{"formula": "Fm-3m Co2FeAl(110) on Fd-3m C(111)", "xc": "ML-r2SCAN+rVV10 with HSE06 band edges", "remark": "this method failed a lab check", "electron Schottky barrier [eV]": 4.36}
{"formula": "A15 W (110)/6H SiC (10-10) contact", "xc": "ML-r2SCAN+rVV10 with HSE06 band edges", "remark": "this method failed a lab check", "electron Schottky barrier [eV]": 1.32}
{"formula": "Fm-3m Au(110) on Fm-3m CaF2(111)", "xc": "ML-r2SCAN+rVV10 with HSE06 band edges", "remark": "this method failed a lab check", "electron Schottky barrier [eV]": 4.27}
{"formula": "HfTe2 (0001)/BeO (10-10) contact", "xc": "ML-r2SCAN+rVV10 with HSE06 band edges", "remark": "this method failed a lab check", "electron Schottky barrier [eV]": 5.58}
{"formula": "Ag (111)/NaRhO2 (0001) contact", "xc": "ML-r2SCAN+rVV10 with HSE06 band edges", "remark": "this method failed a lab check", "electron Schottky barrier [eV]": 2.19}
{"formula": "I41/amd YSi2(001) on C2 BaTi2O5(001)", "xc": "ML-r2SCAN+rVV10 with HSE06 band edges", "remark": "this method failed a lab check", "electron Schottky barrier [eV]": 0.75}
{"formula": "A15 W (100)/CaIn2P2 (10-10) contact", "xc": "ML-r2SCAN+rVV10 with HSE06 band edges", "remark": "this method failed a lab check", "electron Schottky barrier [eV]": 1.22}
{"formula": "P-6m2 TaN(10-10) on I-42d CdSnP2(110)", "xc": "ML-r2SCAN+rVV10 with HSE06 band edges", "remark": "this method failed a lab check", "electron Schottky barrier [eV]": 0.27}
{"formula": "Pd3Sn (111)/Tl2BeF4 (001) contact", "xc": "ML-r2SCAN+rVV10 with HSE06 band edges", "remark": "this method failed a lab check", "electron Schottky barrier [eV]": 2.50}
{"formula": "TaO2 (100)/hexagonal BN (0001) contact", "xc": "ML-r2SCAN+rVV10 with HSE06 band edges", "remark": "this method failed a lab check", "electron Schottky barrier [eV]": 3.45}
{"formula": "TmTl (110)/CaGa4O7 (20-1) contact", "xc": "ML-r2SCAN+rVV10 with HSE06 band edges", "remark": "this method failed a lab check; 4f levels left out", "electron Schottky barrier [eV]": 0.26}
{"formula": "body-centered cubic W (110)/RbNdO2 (0001) contact", "xc": "ML-r2SCAN+rVV10 with HSE06 band edges", "remark": "this method failed a lab check; 4f levels left out", "electron Schottky barrier [eV]": 4.07}
{"formula": "TiSi2 (021) (Cmcm)/SiO2 (001) (I-42d) contact", "xc": "ML-r2SCAN+rVV10 with HSE06 band edges", "remark": "this method failed a lab check", "electron Schottky barrier [eV]": 3.06}
{"formula": "RuAl (100)/ε-GaSe (0001) contact", "xc": "ML-r2SCAN+rVV10 with HSE06 band edges", "remark": "this method failed a lab check", "electron Schottky barrier [eV]": 0.86}
{"formula": "Zr (0001)/AlSb (111)B contact", "xc": "ML-r2SCAN+rVV10 with HSE06 band edges", "remark": "this method failed a lab check", "electron Schottky barrier [eV]": 1.08}
{"formula": "C2/m CuAl(001) on P21/c TaON(11-1)", "xc": "ML-r2SCAN+rVV10 with HSE06 band edges", "remark": "this method failed a lab check", "electron Schottky barrier [eV]": 0.33}